# A fitted model's guesses

When Cl$_{6}$HKPt [P1, #1] is calculated with ML-r2SCAN+SOC, the r2SCAN E$_{g}$ w/ SOC is 1.9 eV.

We ran ML-r2SCAN+SOC on KORbTe$_{2}$Zn$_{2}$ [C2/m, #12] and found that its r2SCAN E$_{g}$ w/ SOC is 2.3 eV.

We ran ML-r2SCAN+SOC on GaNaO$_{2}$ [P6$_{3}$/mmc, #194] and found that its r2SCAN E$_{g}$ w/ SOC is 3.8 eV.

We ran ML-r2SCAN+SOC on K$_{6}$Li$_{3}$O$_{8}$S$_{4}$V$_{3}$ [P$\bar{1}$, #2] and found that its r2SCAN E$_{g}$ w/ SOC is 2.4 eV.

When AuBiO$_{3}$ [R$\bar{3}$, #148] is calculated with ML-r2SCAN+SOC, the r2SCAN E$_{g}$ w/ SOC is 0.9 eV.

We ran ML-r2SCAN+SOC on K$_{4}$O$_{16}$ThW$_{4}$ [I4$_{1}$/a, #88] and found that its r2SCAN E$_{g}$ w/ SOC is 5.0 eV.

We ran ML-r2SCAN+SOC on C15H13F2NO4 [P1] and found that its r2SCAN E$_{g}$ w/ SOC is 3.1 eV.

We ran ML-r2SCAN+SOC on ClF$_{7}$Na$_{8}$ [P1, #1] and found that its r2SCAN E$_{g}$ w/ SOC is 6.1 eV.

We ran ML-r2SCAN+SOC on F$_{2}$ILiO$_{2}$ [Cmcm, #63] and found that its r2SCAN E$_{g}$ w/ SOC is 4.7 eV.

When AgBeVO4 [I-4] is calculated with ML-r2SCAN+SOC, the r2SCAN E$_{g}$ w/ SOC is 2.3 eV.

We ran ML-r2SCAN+SOC on Ag$_{4}$O$_{16}$SSe$_{3}$ [R3, #146] and found that its r2SCAN E$_{g}$ w/ SOC is 0.9 eV.

We ran ML-r2SCAN+SOC on N$_{2}$SnSr [Pna2$_{1}$, #33] and found that its r2SCAN E$_{g}$ w/ SOC is 1.7 eV.

We ran ML-r2SCAN+SOC on BaSrBiAsO6 [F-43m] and found that its r2SCAN E$_{g}$ w/ SOC is 1.5 eV.

When Ca$_{2}$Cl$_{7}$Cs$_{3}$ [I4/mmm, #139] is calculated with ML-r2SCAN+SOC, the r2SCAN E$_{g}$ w/ SOC is 5.9 eV.

When BaBr$_{8}$Cs$_{3}$Na$_{3}$ [R$\bar{3}$m, #166] is calculated with ML-r2SCAN+SOC, the r2SCAN E$_{g}$ w/ SOC is 4.7 eV.

We ran ML-r2SCAN+SOC on CdCo$_{2}$S$_{4}$Zn [I$\bar{4}$2m, #121] and found that its r2SCAN E$_{g}$ w/ SOC is 1.1 eV.

When I$_{6}$NbPa [C2/m, #12] is calculated with ML-r2SCAN+SOC, the r2SCAN E$_{g}$ w/ SOC is 0.4 eV.

We ran ML-r2SCAN+SOC on AuLi$_{2}$Na$_{3}$O$_{4}$ [C2/m, #12] and found that its r2SCAN E$_{g}$ w/ SOC is 2.3 eV.

When N$_{6}$Re$_{2}$Sr$_{3}$Zn [P$\bar{3}$m1, #164] is calculated with ML-r2SCAN+SOC, the r2SCAN E$_{g}$ w/ SOC is 1.4 eV.

We ran ML-r2SCAN+SOC on Se$_{4}$TaTl [C2/c, #15] and found that its r2SCAN E$_{g}$ w/ SOC is 0.6 eV.

We ran ML-r2SCAN+SOC on AgO$_{6}$PbVZr [P2$_{1}$, #4] and found that its r2SCAN E$_{g}$ w/ SOC is 1.8 eV.

When Ga$_{2}$O$_{4}$Sr [Cmcm, #63] is calculated with ML-r2SCAN+SOC, the r2SCAN E$_{g}$ w/ SOC is 3.1 eV.

When F$_{8}$Ni$_{3}$Pb [P4/nmm, #129] is calculated with ML-r2SCAN+SOC, the r2SCAN E$_{g}$ w/ SOC is 3.4 eV.

When BHMg$_{2}$O$_{4}$ [P2, #3] is calculated with ML-r2SCAN+SOC, the r2SCAN E$_{g}$ w/ SOC is 4.9 eV.